ML-r2SCAN+rVV10 gives monoclinic Ag2Mg3Cl8 (space group C2/m) a hole DOS mass mdh of 6.7 m_0. ML-DFT-r2SCAN gives triclinic C16H13N3 (space group P-1) a hole DOS mass mdh of 7.6 m_0. ML-r2SCAN+U gives monoclinic Ru(SO3)2 (space group P2_1/c) a hole DOS mass mdh of 6.4 m_0. ML-r2SCAN+U gives triclinic MgCrV(AsO4)2F2 (space group P-1) a hole DOS mass mdh of 11.0 m_0. ML-DFT-r2SCAN gives rhombohedral Rb3Zn4B3PbO12 (space group R-3m) a hole DOS mass mdh of 7.7 m_0. ML-r2SCAN+U predicts that rhombohedral CaBO3 (space group R-3) has a hole DOS mass mdh of 13.0 m_0. ML-r2SCAN+U gives CdCF5 (space group C2/c) a hole DOS mass mdh of 7.5 m_0. ML-r2SCAN+rVV10 gives C8H6Cl4O8 (space group P-1) a hole DOS mass mdh of 7.6 m_0. ML-DFT-r2SCAN predicts that CaRu(PO4)2 (space group C2/m) has a hole DOS mass mdh of 7.8 m_0. ML-DFT-r2SCAN predicts that orthorhombic SrBi3CuO6 (space group Pmc2_1) has a hole DOS mass mdh of 8.7 m_0. ML-r2SCAN+U predicts that triclinic Fe3CrMo2O12 (space group P-1) has a hole DOS mass mdh of 10.7 m_0. ML-r2SCAN+rVV10 gives C12H20F2PbN2O2 (space group C2/c) a hole DOS mass mdh of 6.6 m_0. ML-r2SCAN+rVV10 predicts that tetragonal BaCdAsH (space group P4/nmm) has a hole DOS mass mdh of 1.20 m_0. ML-r2SCAN+rVV10 gives triclinic C13H17FeS3 (space group P-1) a hole DOS mass mdh of 11.4 m_0. ML-r2SCAN+rVV10 gives Li3NbPoSe3 (space group R3m) a hole DOS mass mdh of 2.60 m_0. ML-r2SCAN+U gives monoclinic Sr3Co2O6 (space group C2/c) a hole DOS mass mdh of 6.2 m_0.